Approximate values: calculated results with some random noise added.

Next is diffusion of the Ga_Ti-V_Ti complex in TiO2 (No. 141, anatase, -5 charge state) (remark: The guest and the vacancy have formal charges of one sign, so they may repel, and be kept together only by the definition), where approximate HSE06 puts the migration barrier (along [0 1 0]) at about 1.96 eV.
With exchange and correlation described by approximate r2SCAN, the migration barrier (in all three dimensions) for diffusion of the Be_In-V_In complex in InP (No. 216, zinc-blende, -4 charge state) (remark: The guest and the vacancy have formal charges of one sign, so they may repel, and be kept together only by the definition) is 1.8 eV.
Note that the approximate r2SCAN migration barrier (along [0 0 1]) for Hf_i migration in SiO2 (No. 154, α-quartz, +4 charge state) (remark: r2SCAN's barrier changed by +0.37 eV from the smaller supercell to the larger, so it may not be converged in the cell's size) is about 1.19 eV.
Approximate HSE06 puts the migration barrier (in all three dimensions) for P_i migration in BAs (No. 216, zinc-blende, -1 charge state) at about 1.57 eV.
Q: What is the approximate r2SCAN migration barrier (along [0 0 1]) for Pt_i migration in Si2N2O (No. 36, orthorhombic, neutral)? A: 0.5 eV.
The approximate HSE06 result for the migration barrier (in all three dimensions) of Cu_i migration in GaAs (No. 216, zinc-blende, +1 charge state) is 0.07 eV.
Turning to Mn_i migration in ZnTe (No. 216, zinc-blende, +1 charge state, unpaired electrons: 4), the approximate r2SCAN migration barrier (in all three dimensions) amounts to 0.3 eV.
Based on approximate HSE06, the migration barrier (in all three dimensions) for Mg_i migration in C (No. 227, diamond-cubic, +2 charge state) is estimated at 1.9 eV.
This section concerns Ta_i migration in ZrSiO4 (No. 141, zircon-type, +5 charge state), whose migration barrier (along [0 0 1]) in approximate HSE06 is about 1.69 eV.
Evaluating the migration barrier (along [0 1 0]) for Na_i migration in YF3 (No. 62, orthorhombic, +1 charge state) with approximate r2SCAN gives about 1.39 eV.
Based on approximate HSE06, the migration barrier (along [0 0 1]) for Ag migration by the interstitial mechanism in TiO2 (P42/mnm, rutile, charge +2, unpaired electrons: 1) (remark: The test that the top is a first-order saddle didn't settle) is estimated at 0.7 eV.
For the migration barrier (in all three dimensions) for Ga_i migration in TiO2 (No. 141, anatase, +3 charge state), the approximate r2SCAN value is 0.95 eV.
